formula & method & remark & result \\
\hline
SrIn2P2(0001) (P6_3/mmc)/GeS(100) (Pnma) stack & ML-r2SCAN+rVV10 with HSE06 band edges & - & valence offset (film less substrate) 0.69 eV \\
non-crystalline 59.9GeO2-27.4Bi2O3-12.7HfO2 (mol%) & ML-r2SCAN with HSE06's shift & a learned potential made the glass; this method failed a lab check & predicted Tauc gap 4.01 eV \\
YGa2(10-11) (P6/mmm) on an InGaSb2(100) (P-4m2) [zincblende (110)] substrate & ML-r2SCAN+rVV10 with HSE06 band edges & this method failed a lab check & electron barrier -0.10 eV \\
amorphous Ge46Se46Te8 & ML-r2SCAN+rVV10 & a learned potential made the glass & density 4.81 g/cm³ \\